Wherever a method is named below, the value is a machine-learned estimate of what it would give, not a calculation or measurement. Some random noise has been added.

In the case of the Zn/Si (111) interface with a single C atom replacing Si (remark: an idealized interface), the segregation energy from estimated r²SCAN is -0.46 eV.
At the estimated r²SCAN level, the minimum segregation energy (interface minus semiconductor interior, at the most favourable site) for a single vanadium interstitial at the interface of YH2 on Si (100) (remark: an idealized interface) is -0.63 eV.
System: the N_i defect located at the Si (110)/ScIr boundary (remark: an idealized interface); functional: estimated r²SCAN; interface segregation energy: -1.4 eV.
Turning to the Ta_i defect at an interface site in the Nb2Se3/Si (110) stack (remark: an idealized interface), the estimated r²SCAN interfacial dopant segregation energy amounts to -1.28 eV.
Within estimated r²SCAN, the interface segregation energy (lowest-energy interface site minus semiconductor bulk site) for substitutional Sn at the boundary between Si (111) and a film of TiNi3 (remark: an idealized interface) comes to -0.4 eV.
In the case of a nearest-neighbor O_{i}–Ti_{i} pair in wurtzite ZnO (P6_3mc), the binding energy Eb for neutral defects (positive = bound) from estimated HSE is 4.72 eV.
The estimated HSE result for the binding energy (positive if they attract) (between neutral defects) of a zinc substitutional complexed with a niobium interstitial defect in silicon is about 2.4 eV.
The estimated r²SCAN functional places the work of adhesion (energy per area to part the interface into relaxed surfaces, leaving the impurity where the energy is lower) for an interface holding 11.0 atoms of Cl per square nanometre between Au (111) and B-ended NbB2 (0001) (remark: not checked against measurements) at 0.7 J/m2.
In the case of substitutional Sc on the Si site complexed with substitutional F on the Ge site (ScSi–FGe) in zinc-blende Si$_{0.5}$Ge$_{0.5}$ (an ordered alloy), the E$_b$ (neutral pair from neutral constituents, positive if bound) from estimated HSE is about 3.7 eV.
Within estimated r2SCAN+rVV10, the interfacial work of separation for Sn (100) on SnO2 (101) with 4.6 Mg atoms per square nanometre where the two meet (remark: this method failed a lab check: a work of adhesion's change between two substrates) comes to 0.8 J/m2.
If you need the pair binding energy for neutral pair from neutral constituents (energy cost of separating the pair) for the Mg<sub>Si</sub>–Au<sub>Si</sub> pair in diamond cubic Si (Fd-3m, no. 227), estimated HSE gives 1.5 eV.
The estimated r2SCAN+rVV10 prediction for the separation energy per unit area (after relaxation, impurity kept on the side that minimizes the energy) of Ta-ended TaB2 (0001) covered first with a sheet density of 9.1e14 O atoms per cm² and then with Sn (100) (remark: this method has passed no lab check, and failed one on pairs that react) is 0.60 J/m2.
As for a substitutional W atom neighboring a substitutional Cr atom in diamond-cubic Ge (Fd-3m), the complex binding energy (neutral defects, > 0 is attractive) with estimated HSE comes out at 1.4 eV.
Based on estimated r2SCAN+rVV10, the relaxed interfacial work of separation for Al3Sc (111) bonded to Ta2C (0001) with H at a dose of 5.5e14 cm^-2 in between (remark: this method has passed no lab check, and failed one on pairs that react) is estimated at 3.1 J/m2.
